Approximate values from a learned model for possibly hypothetical materials (not first-principles results).

1. Ca4Th8Ge3Rh3 (space group C2/m): ML-r2SCAN highest plasma frequency 2.1 eV
2. Cu₂NbSc (space group P4/mmm, #123): ML-r2SCAN highest plasma frequency 4.7 eV
3. GaZr2MoN5 (space group P3): ML-r2SCAN highest plasma frequency 1.6 eV
4. Sc₄Hf₂C₃Te₃ (space group P321, #150): ML-r2SCAN highest plasma frequency 3.0 eV
5. K8In11 (space group R-3c): ML-r2SCAN highest plasma frequency 1.5 eV
6. Yb2PdCuAs2 (space group P-6m2): ML-r2SCAN highest plasma frequency 2.7 eV
7. Ir₂SnCrSc₄Sr₂ (space group C2, #5): ML-r2SCAN highest plasma frequency 1.9 eV
8. Zn₆Mg₆Sr (space group Immm, #71): ML-r2SCAN highest plasma frequency 6.0 eV